Task: estimate the ML-DFT-r2SCAN result for Nb13P9Zr78 glass (remark: a learned potential made the glass).
Answer: density ρ 6.62 g cm⁻³

Q: What does ML-r2SCAN+rVV10 give for amorphous Co93Bi7 oxide (remark: a learned potential made the glass)?
A: The density ρ is 6.08 g cm⁻³.

Q: What does ML-r2SCAN+rVV10 give for amorphous Al53Hf40Si7 oxide (remark: a learned potential made the glass)?
A: The density ρ is 6.08 g cm⁻³.

Q: What does ML-r2SCAN+rVV10 give for amorphous Ge0.4Zn0.34W0.24In0.02O1.89 (remark: a learned potential made the glass)?
A: The density ρ is 5.22 g cm⁻³.

Q: What does ML-r2SCAN+rVV10 give for amorphous Bi0.53Zr0.47O1.735 (remark: a learned potential made the glass)?
A: The density ρ is 7.16 g cm⁻³.

Q: What does ML-r2SCAN+rVV10 give for amorphous Al0.45Ge0.35Zr0.2O1.775 (remark: a learned potential made the glass)?
A: The density ρ is 4.16 g cm⁻³.

Q: What does ML-r2SCAN+rVV10 give for amorphous Zr92Ta8 oxide (remark: a learned potential made the glass)?
A: The density ρ is 5.78 g cm⁻³.

Q: What does ML-r2SCAN+rVV10 give for amorphous Si0.63Mg0.37O1.63 (remark: a learned potential made the glass)?
A: The density ρ is 2.59 g cm⁻³.

Task: estimate the ML-DFT-r2SCAN result for amorphous Mo69Ta11Zr15Co5 (remark: a learned potential made the glass).
Answer: density ρ 10.01 g cm⁻³

Task: estimate the ML-r2SCAN+rVV10 result for amorphous B0.54Si0.38La0.08OxNy (N/(N+O) = 0.08) (remark: a learned potential made the glass).
Answer: density ρ 2.52 g cm⁻³

Task: estimate the ML-r2SCAN+rVV10 result for amorphous Se63Si24Te13 (remark: a learned potential made the glass).
Answer: density ρ 3.78 g cm⁻³

Task: estimate the ML-r2SCAN+rVV10 result for amorphous P0.4Sr0.33Si0.27O1.87 (remark: a learned potential made the glass).
Answer: density ρ 3.26 g cm⁻³

Q: What does ML-r2SCAN+rVV10 give for amorphous Ge11Sb14Se75 (remark: a learned potential made the glass)?
A: The density ρ is 4.57 g cm⁻³.

Task: estimate the ML-r2SCAN+rVV10 result for amorphous Te0.7Ge0.18Nb0.08Al0.04O2.02 (remark: a learned potential made the glass).
Answer: density ρ 5.21 g cm⁻³

Task: estimate the ML-r2SCAN+rVV10 result for amorphous Zr61Sn39 oxynitride with 9% N (remark: a learned potential made the glass).
Answer: density ρ 5.91 g cm⁻³

Q: What does ML-r2SCAN+rVV10 give for amorphous Ga15Ge37Se48 (remark: a learned potential made the glass)?
A: The density ρ is 4.86 g cm⁻³.